# A fitted model's guesses for possibly hypothetical materials (not calculations)

Within ML-r2SCAN+rVV10 with HSE06 band edges, the olivine-structured BeAl$_{2}$O$_{4}$ (101)–Ir (001) interface is found to have an n-type Schottky barrier of 4.94 eV.
Within ML-r²SCAN, Zn$_{3}$Pt in contact with ZrO$_{2}$ (remark: a learned potential made the glass) is found to have a work of separation with slabs frozen at the interface geometry of 1.18 J m⁻².
amorphous Si47La28Al25 oxynitride with 10% N was studied in an ML model of a learned potential, where its density equals 3.81 g/cc.
an Im-3m Fe (100) contact on P6$_{3}$/mmc MoS$_{2}$ (0001), lattice match 2 was studied in ML-r2SCAN+rVV10 with HSE06 band edges (remark: this method failed a lab check), where its n-type Schottky barrier equals 0.62 eV.
Within ML-r²SCAN, Sr$_{2}$Sc$_{2}$O$_{5}$ [Immm] is found to have an estimated band gap E$_{g}$ of 3.24 eV.
Within ML-r2SCAN+rVV10 with HSE06 band edges, a Pm-3m NbIr$_{3}$ (110) contact on Fd-3m Ge (100) (remark: this method failed a lab check) is found to have an n-type Schottky barrier of 0.60 eV.
Within ML-r²SCAN, La$_{2}$In$_{3}$ [I4/mmm] is found to have an estimated band gap E$_{g}$ of 0.00 eV.
Within ML-r²SCAN, a-Al-Ge-Y-O-N (cation ratio Al:Ge:Y = 66:18:16, N/(N+O) = 0.05) (remark: a learned potential made the glass) is found to have a static relative permittivity ε$_{r}$ of 10.4.
Within ML-HSE06, a-Si-Sc-Mg-O-N (cation ratio Si:Sc:Mg = 72:17:11, N/(N+O) = 0.15) (remark: a learned potential made the glass) is found to have an estimated band gap including tail states of 4.68 eV.
KZrTaO$_{5}$ [Cmmm] was studied in ML-r²SCAN, where its shear modulus G equals 51 GPa.
ordered Ba$_{0.5}$Ca$_{0.5}$O$_{2}$ [P2$_{1}$/c] was studied in ML-r²SCAN, where its clamped-ion permittivity ε$_{∞}$ computed with the r2SCAN functional equals 3.26.
The (10-10) surface of Tm2Pd3Si [P63/mmc] was studied in ML-RPBE, where its C adsorption energy (RPBE) equals 2.23 eV.